Estimates, from a fitted model

For each compound: ML-estimated forbidden gap [eV]; ML-estimated Vickers hardness [GPa]; ML-estimated atomic volume [Å³]
ordered CuS₁.₅Te₀.₅: 1.32, 2.8, 19.85
Cs₃Na₃Hf₇Se₁₇: 1.43, 2.1, 28.9
BaNiH₄: 2.21, 2.9, 12.08
Pb₂Zn₂La₄O₁₀: 3.25, 5.3, 15.22
K2MgGa4P2Se5: 2.23, 2.8, 25.2
Gd₂Bi₃Se₇I: 0.90, 1.2, 28.8
AgPSe₂: 1.89, 1.2, 22.3
C4CuFeN4: 3.23, 2.7, 15.98
YGe3N5 (space group P212121): 3.21, 14, 12.76
CsGdCdS3: 3.51, 1.9, 28.3
NdAlBi₄O₉: 3.14, 5.1, 15.07
Dy6Mg(GeS7)2: 2.57, 4.8, 21.0
Lu6TaTi4GaO21: 3.74, 12, 11.71
Ag₂GeMgS₄: 2.73, 2.3, 22.1
Cu₀.₉Co₀.₁AgO₂: 0.87, 3.2, 12.10
AlNiO₄: 1.41, 15, 9.50